Task: estimate the ML-r²SCAN result for LaRh11Pd (space group Cmcm, #63).
Answer: interband contribution to ε2 at 1 eV 69